Neural-network predictions for materials that may not exist:

## Rb3B6H12Te4Br (space group P63mc), (11-20) surface, from the bulk band edges
ML-r2SCAN results
ionisation energy: 5.4 eV

## CdCa<sub>5</sub>O<sub>6</sub>(111) surface (space group C2/m), from the bulk band edges
ML-HSE06 results
ionisation energy: 5.0 eV

## AgSbSe<sub>2</sub>(31-2) surface (space group C2/c), from the bulk band edges
ML-HSE06 results
ionisation energy: 5.3 eV

## Ti<sub>2</sub>GeO<sub>5</sub>(100) surface (space group Pca2<sub>1</sub>), from the bulk band edges
ML-r2SCAN+U results
ionisation energy: 5.8 eV

## Mn<sub>2</sub>CaO<sub>4</sub>(101) surface (space group I4<sub>1</sub>/a), from the bulk band edges
ML-HSE06 results
ionisation energy: 4.6 eV

## CsY2Te4AtAu2 (space group R3m), (11-20) surface, from the bulk band edges
ML-HSE06 results
ionisation energy: 4.7 eV

## NpCuTlTe<sub>3</sub>(130) surface (space group Cmcm), from the bulk band edges
ML-r2SCAN+rVV10 results
ionisation energy: 4.8 eV

## Lu<sub>2</sub>NiO<sub>4</sub>(001) surface (space group P4<sub>1</sub>22), from the bulk band edges
ML-HSE06 results
ionisation energy: 5.4 eV

## SbF<sub>5</sub>(100) surface (space group C2/c), from the bulk band edges
ML-HSE06 results
ionisation energy: 12.1 eV

## InCuBa<sub>2</sub>S<sub>4</sub>(210) surface (space group Pna2<sub>1</sub>), from the bulk band edges
ML-HSE06 results
ionisation energy: 4.9 eV

## Cs2PtH4 (space group P42/mnm), (100) surface, from the bulk band edges
ML-HSE06 results
ionisation energy: 5.1 eV

## CaH<sub>6</sub>S<sub>4</sub>O<sub>16</sub>(001) surface (space group P-1), from the bulk band edges
ML-r2SCAN+rVV10 results
ionisation energy: 8.6 eV